Predictions of a model fitted to DFT.

We ran ML-r2SCAN on the In–W antisite pair in In₂WN₂ [P3̄m1, trigonal] (charge: 0) and found that its formation energy of a close antisite pair is 4.1 eV.
We ran ML-r2SCAN+rVV10 on the Bi–Gd antisite pair in GdBi (gadolinium monobismuthide) [P4/nmm, tetragonal] (charge: 0) and found that its formation energy of a close antisite pair is 4.7 eV.
When the Nb–Zr antisite pair in Zr₇NbN₈ [Fm3̄m, cubic] (charge: 0) is calculated with ML-r2SCAN, the formation energy of a close antisite pair is 0.0 eV.
We ran ML-r2SCAN on the Ni–P antisite pair in Ni₃P (trinickel phosphide) [I4̄, tetragonal] (charge: 0) and found that its formation energy of a close antisite pair is 2.3 eV.
When Ge and Hf on each other's sites in Hf5Ge2 [Ibam] (charge: 0) is calculated with ML-r2SCAN, the formation energy of a close antisite pair is 2.8 eV.
When Ce and Nb on each other's sites in Ba2CeNbO6 [C2/m] (charge: 0) is calculated with ML-r2SCAN+U, the formation energy of a close antisite pair is 1.5 eV.
When the Ga–Lu antisite pair in LuGa₃C₃ [P6₃/mmc, hexagonal] (charge: 0) is calculated with ML-r2SCAN, the formation energy of a close antisite pair is 3.8 eV.
We ran ML-r2SCAN on Ir and Sn on each other's sites in Ir3Sn [Pmmn] (charge: 0) and found that its formation energy of a close antisite pair is 1.2 eV.
When Al and Hf on each other's sites in HfAlTe2 [I-42d] (charge: 0) is calculated with ML-r2SCAN+rVV10, the formation energy of a close antisite pair is 1.0 eV.
When Li and As on each other's sites in Li3AsO4 [C2/c] (charge: 0) is calculated with ML-r2SCAN, the formation energy of a close antisite pair is 4.5 eV.
We ran ML-r2SCAN on the Ba–Tb antisite pair in BaTb₂ZnO₅ [Pnma, orthorhombic] (charge: 0) and found that its formation energy of a close antisite pair is 2.2 eV.
We ran ML-r2SCAN on the V–Ti antisite pair in Ti₇VN₈ [Fm3̄m, cubic] (charge: 0) and found that its formation energy of a close antisite pair is 0.0 eV.